## I41/amd LuPO4(100) on Fd-3m Ge(100), fit 2
ML-r2SCAN+rVV10 with HSE06 band edges results
ΔE_c (LuPO₄ relative to Ge): 2.83 eV